Crystal  Space group  Functional  Remark  Result
amorphous Cu44Hf44Ta12 oxide  -  ML-r2SCAN with HSE06's shift  a learned potential made the glass; this method failed a lab check  refractive index at 633 nm 2.11
amorphous YHfZrOx (Y:Hf:Zr = 43:29:28)  -  ML-r2SCAN+rVV10  a learned potential made the glass  mean coordination of the cations 6.4
NbIrSn  F-43m  ML-r2SCAN+rVV10  -  zero point energy 31 meV/atom
Mn₈Cr₄CuNi₃O₂₄  C2/c  ML-r2SCAN+U+rVV10  -  lead of parallel spins over the best other order -23 meV per magnetic atom